Machine-learning estimates, not calculations

formula & space group & system & functional & remark & result \\
\hline
ferroelectric orthorhombic HfO2 & - & Mn_Hf-O_i pair & ML-HSE06 & - & binding energy for Mn_Hf(-2) + O_i(-2) → Mn_Hf–O_i(-4) -0.2 eV \\
diamond cubic Si & Fd-3m & Se_Si-Mn_i complex & surrogate HSE06 & shallow levels aren't counted & transition level above valence band (+1/0) 1.05 eV \\
wurtzite GaN & P63mc & Y on the Ga sublattice adjacent to P on the N sublattice & estimated HSE06 & shallow levels aren't counted & CBM-referenced depth of ε(+4/+1) 3.07 eV \\
cubic ZnS & - & Mg-on-Zn substitution adjacent to interstitial Fe & surrogate HSE06 & - & fixed-charge binding energy (q = 0) 0.15 eV \\
zircon, ZrSiO4 & - & V_Zr defect and an extra Cr atom between lattice sites on neighbouring sites & ML-HSE06 & shallow levels aren't counted & transition level below conduction band (-1/-2) 4.11 eV \\
theta-Al2O3 & C2/m & Mg_Al-Mg_Al pair & surrogate HSE06 & shallow levels aren't counted & transition level for 0/-1 relative to the VBM 0.74 eV \\
zinc-blende AlAs & F-43m & Na_i interstitial beside a magnesium atom occupying an aluminum site & ML-predicted HSE06 & - & binding energy (positive if they attract) (between neutral defects) 2.61 eV \\
α-quartz SiO2 & - & Be on Si's site next to interstitial O & ML-HSE06 & - & binding energy associated with Be_Si(+1) + O_i(+1) → Be_Si–O_i(+2) 2.66 eV \\